Surrogate-model predictions

According to ML-predicted DFT-HSE06, the Fe–Fe complex (Fe_i–Fe_i) in monoclinic HfO2 in P21/c has an association energy for Fe_i^{2+} + Fe_i^{2+} ⇌ (Fe_i–Fe_i)^{4+} (energy released on pairing) of -0.4 eV. According to ML-estimated DFT-r2SCAN, W hopping between interstitial positions in θ-Al2O3 (q = +4) has a migration barrier of 1.7 eV. According to estimated DFT-HSE06, the Si–Ni complex (Si_Ge–Ni_Ge) in rutile GeO2 in P42/mnm (remark: shallow levels aren't counted) has a donor level (1+/0) below E_c of 3.59 eV. At the ML-estimated DFT-HSE06 level, Ga hopping between interstitial positions in orthorhombic Si2N2O (q = 0) shows a migration barrier of 0.7 eV. According to ML-estimated DFT-HSE06, the In–Be complex (In_C–Be_Si) in 4H-SiC has an association energy for neutral defects (energy released on pairing) of 3.75 eV. At the ML-estimated DFT-HSE06 level, the Hf–Cl complex (Hf_Ga–Cl_N) in wurtzite GaN in P63mc shows an association energy for Cl_N^{2+} + Hf_Ga^{1+} ⇌ (Cl_N–Hf_Ga)^{3+} (energy released on pairing) of -1.14 eV. At the ML-estimated DFT-HSE06 level, the Zn–Ge complex (Zn_Ga–Ge_Ga) in monoclinic Ga2O3 (remark: shallow levels aren't counted) shows a double donor level (2+/1+) below E_c of 3.85 eV.